At the ML-r²SCAN+rVV10 with HSE06 band edges level, Pbcn W2C(010) on F-43m SiGe(110) (remark: this method failed a lab check) shows an electron barrier of 0.8 eV.
At the ML-r²SCAN+rVV10 with HSE06 band edges level, C49 ZrSi2(010) on top of monoclinic ZrS3(001) (remark: this method failed a lab check) shows an electron barrier of 0.1 eV.
At the ML-r²SCAN+rVV10 with HSE06 band edges level, TiSi2(010) (Cmcm) on top of hexagonal InGaO3(11-20) (remark: this method failed a lab check) shows an electron barrier of -0.1 eV.
At the ML-r²SCAN+rVV10 with HSE06 band edges level, rock-salt ThP(100) on top of cubic GaAs(110) (remark: this method failed a lab check) shows an electron barrier of 0.8 eV.
At the ML-r²SCAN+rVV10 with HSE06 band edges level, orthorhombic Nb2B3(010) on top of trigonal SnS2(0001) (remark: this method failed a lab check) shows an electron barrier of 0.6 eV.
According to ML-r²SCAN+rVV10 with HSE06 band edges, body-centered tetragonal In(101) on top of thortveitite-type In2Si2O7(110) (remark: this method failed a lab check) has an electron barrier of 0.8 eV.
At the ML-r²SCAN+rVV10 with HSE06 band edges level, marcasite-type CuSe2(101) on top of cubic MgAl2O4(110) (remark: this method failed a lab check) shows an electron barrier of 4.3 eV.
At the ML-r²SCAN+rVV10 with HSE06 band edges level, tetragonal TiAlN2(001) [rock salt (100)] on top of cubic NaBr(100) (remark: this method failed a lab check) shows an electron barrier of 0.2 eV.
At the ML-r²SCAN+rVV10 with HSE06 band edges level, cubic Ir(100) on top of tetragonal Ga2AsP(100) [zincblende (110)], fit 3 (remark: this method failed a lab check) shows an electron barrier of 0.9 eV.
At the ML-r²SCAN+rVV10 with HSE06 band edges level, Pmmn Cu3Al(100) on I41/amd SrCu2O2(100) (remark: this method failed a lab check) shows an electron barrier of 1.7 eV.
At the ML-r²SCAN+rVV10 with HSE06 band edges level, P63/mmc Re(0001) on P63mc AlAs(0001)A (remark: this method failed a lab check) shows an electron barrier of 1.1 eV.
According to ML-r²SCAN+rVV10 with HSE06 band edges, Pm-3m HoHg(110) on R3c BiFeO3(11-20) (remark: this method failed a lab check; 4f levels left out) has an electron barrier of 0.9 eV.
At the ML-r²SCAN+rVV10 with HSE06 band edges level, I41/amd YSi2(001) on Pnma PbBr2(001) (remark: this method failed a lab check) shows an electron barrier of 1.0 eV.
According to ML-r²SCAN+rVV10 with HSE06 band edges, cubic ScSb(100) on top of defect chalcopyrite ZnAl2Te4(100) (remark: this method failed a lab check) has an electron barrier of 0.7 eV.
According to ML-r²SCAN+rVV10 with HSE06 band edges, pyrite-type PdAs2(111) on top of cubic K2O(111), fit 3 (remark: this method failed a lab check) has an electron barrier of 2.1 eV.
According to ML-r²SCAN+rVV10 with HSE06 band edges, fcc Au(111) on top of hexagonal InGaO3(10-10) (remark: this method failed a lab check) has an electron barrier of 0.9 eV.
According to ML-r²SCAN+rVV10 with HSE06 band edges, hexagonal Zn(0001) on top of rhombohedral Sb2Te3(0001) (remark: this method failed a lab check) has an electron barrier of -0.3 eV.
At the ML-r²SCAN+rVV10 with HSE06 band edges level, tetragonal ZrSiSe(001) on top of monoclinic Ta2O5(111) (remark: this method failed a lab check) shows an electron barrier of 1.3 eV.
According to ML-r²SCAN+rVV10 with HSE06 band edges, orthorhombic SrSn(010) on top of rhombohedral InSe(0001), fit 2 (remark: this method failed a lab check) has an electron barrier of -0.3 eV.
At the ML-r²SCAN+rVV10 with HSE06 band edges level, fcc Pd(110) on top of tetragonal CdZnTe2(100) [zincblende (110)] (remark: this method failed a lab check) shows an electron barrier of 0.8 eV.
At the ML-r²SCAN+rVV10 with HSE06 band edges level, δ-NbN(100) on top of rhombohedral Al6Ge5(10-11) (remark: this method failed a lab check) shows an electron barrier of 0.7 eV.
According to ML-r²SCAN+rVV10 with HSE06 band edges, cubic PdCu3(100) on top of tetragonal BaSe3(100) (remark: this method failed a lab check) has an electron barrier of 1.0 eV.
According to ML-r²SCAN+rVV10 with HSE06 band edges, rhombohedral Sb(0001) on top of β-TeO3(01-12), fit 4 (remark: this method failed a lab check) has an electron barrier of 0.0 eV.
At the ML-r²SCAN+rVV10 with HSE06 band edges level, Pnma MoGe2(001) on C2/m Al2O3(100) (remark: this method failed a lab check) shows an electron barrier of 2.3 eV.